Approximate values from a learned model for materials that may not exist (not simulated directly):

Calculations on the ZnCdSe (Zn content 68.75%)/Zn0.5625Cd0.4375Se0.75Te0.25 interface on a (001) InAs substrate with ML-HSE06+SOC (remark: this method failed a lab check) yield a valence band offset E_v(Zn0.6875Cd0.3125Se) − E_v(Zn0.5625Cd0.4375Se0.75Te0.25) of -0.18 eV.

With ML-HSE06+SOC, we obtain for the In0.1875Al0.6875Ga0.125N/MgZnO (Mg content 18.75%) interface on a (0001) ZnO substrate (remark: this method failed a lab check) a valence band offset E_v(In0.1875Al0.6875Ga0.125N) − E_v(Mg0.1875Zn0.8125O) of -0.16 eV.

With ML-HSE06+SOC, we obtain for the InAsSb (Sb content 6.25%)/InAlAs (In content 81.25%) interface on a (001) InP substrate (remark: this method failed a lab check) a valence band offset E_v(InAs0.9375Sb0.0625) − E_v(In0.8125Al0.1875As) of 0.26 eV.

With ML-HSE06+SOC, we obtain for the ZnSeTe (Te content 25%)/InAlAs (In content 25%) interface on a (001) GaAs substrate (remark: this method failed a lab check) a valence band offset E_v(ZnSe0.75Te0.25) − E_v(In0.25Al0.75As) of -0.18 eV.

Calculations on In0.875Al0.125P/In0.625Ga0.375As0.875P0.125 on InP(001) with ML-HSE06+SOC (remark: this method failed a lab check) yield a valence band offset E_v(In0.875Al0.125P) − E_v(In0.625Ga0.375As0.875P0.125) of -0.44 eV.

With ML-HSE06+SOC, we obtain for the InGaAs (In content 25%)/Al0.1875Ga0.8125As0.8125P0.1875 interface on a (001) Al0.75Ga0.25As substrate (remark: this method failed a lab check) a valence band offset E_v(In0.25Ga0.75As) − E_v(Al0.1875Ga0.8125As0.8125P0.1875) of 0.26 eV.

With ML-HSE06+SOC, we obtain for the In0.1875Al0.125Ga0.6875As0.375P0.625/GeSn (Sn content 12.5%) interface on a (001) Si0.3125Ge0.6875 substrate (remark: this method failed a lab check) a valence band offset E_v(In0.1875Al0.125Ga0.6875As0.375P0.625) − E_v(Ge0.875Sn0.125) of -1.17 eV.

With ML-HSE06+SOC, we obtain for the GaAsP (P content 25%)/SiGe (Ge content 28.125%) interface on a (110) GaAs substrate (remark: this method failed a lab check) a valence band offset E_v(GaAs0.75P0.25) − E_v(Si0.71875Ge0.28125) of -0.16 eV.

With ML-HSE06+SOC, we obtain for the SiGe (Ge content 96.875%)/Si0.1875Bi0.8125 interface on a (001) Si0.25Ge0.75 substrate (remark: this method failed a lab check) a valence band offset E_v(Si0.03125Ge0.96875) − E_v(Si0.1875Bi0.8125) of -0.53 eV.

With ML-HSE06+SOC, we obtain for the Zn0.4375Cd0.1875Mg0.375Se0.5625Te0.4375/Zn0.0625Cd0.5625Mg0.375Se interface on a (001) Zn0.625Cd0.375Se substrate (remark: this method failed a lab check) a valence band offset E_v(Zn0.4375Cd0.1875Mg0.375Se0.5625Te0.4375) − E_v(Zn0.0625Cd0.5625Mg0.375Se) of 0.64 eV.

With ML-HSE06+SOC, we obtain for the GaAsP (P content 12.5%)/In0.25Al0.5Ga0.25P0.9375Sb0.0625 interface on a (001) GaAs substrate (remark: this method failed a lab check) a valence band offset E_v(GaAs0.875P0.125) − E_v(In0.25Al0.5Ga0.25P0.9375Sb0.0625) of 0.47 eV.

Calculations on the AlAsSb (Sb content 50%)/In0.875Al0.125As0.4375P0.5625 interface on a (110) InP substrate with ML-HSE06+SOC (remark: this method failed a lab check) yield a valence band offset E_v(AlAs0.5Sb0.5) − E_v(In0.875Al0.125As0.4375P0.5625) of 0.24 eV.